Estimated by a model fitted to DFT

We ran ML-predicted r2SCAN+rVV10 on a film of orthorhombic MgSiN₂ (100) on orthorhombic CsO (011) and found that its work of separation is 0.6 J/m².